Br4 Cl2 Cs2 W1 in C2/m was studied in ML-r2SCAN+U+rVV10, where its effective hole mass equals 4.9 m₀.
Nd4 O22 Si4 V5 in P-1 was studied in ML-r2SCAN+U, where its effective hole mass equals 5.7 m₀.
Within ML-r2SCAN, BaCuPuS3 in Cmcm is found to have an effective hole mass of 1.65 m₀.
Ce1 F8 Na2 Sr1 in I-4 was studied in ML-r2SCAN, where its effective hole mass equals 12.1 m₀.
Within ML-r2SCAN+rVV10, C16H12N4O4Zn in C2/c is found to have an effective hole mass of 10.5 m₀.
Ag1 Ho1 Ra1 S3 in C2/m was studied in ML-r2SCAN, where its effective hole mass equals 0.72 m₀.
Within ML-r2SCAN, Cd2 H2 Na1 P1 in P2_1/m is found to have an effective hole mass of 0.70 m₀.
Within ML-r2SCAN, Ca1 La1 O6 Pb1 Ru1 in Pc is found to have an effective hole mass of 4.9 m₀.
Cs1 Mg3 Na1 O4 in Cm was studied in ML-r2SCAN, where its effective hole mass equals 4.9 m₀.
Within ML-r2SCAN, AgBa2Ta3O10 in P4/mmm is found to have an effective hole mass of 2.37 m₀.
Cd3Se2S in Cmc21 was studied in ML-r2SCAN, where its effective hole mass equals 0.99 m₀.
Within ML-r2SCAN, Cr1 In3 O6 in P4_2/nmc is found to have an effective hole mass of 7.6 m₀.
Within ML-r2SCAN, Ag4 K1 Li5 S2 Se3 in Ibam is found to have an effective hole mass of 0.68 m₀.
O3 Rh1 Se1 in Pbca was studied in ML-r2SCAN, where its effective hole mass equals 3.03 m₀.
Within ML-r2SCAN+rVV10, Be1 I4 Na1 Tl1 in P2_1/m is found to have an effective hole mass of 1.11 m₀.
Bi2 Pb2 S1 Te4 in P-3m1 was studied in ML-r2SCAN+rVV10, where its effective hole mass equals 0.250 m₀.